amorphous As9Si4S87 by an ML model of a learned potential => ρ 2.1 g cm⁻³
amorphous Si0.74Mg0.26O1.515N0.15 by an ML model of a learned potential => ρ 2.5 g cm⁻³
amorphous As97Mg3 oxynitride with 33% N by an ML model of a learned potential => ρ 4.0 g cm⁻³
amorphous Ge7Si19Se19S55 (at.%) by an ML model of a learned potential => ρ 2.2 g cm⁻³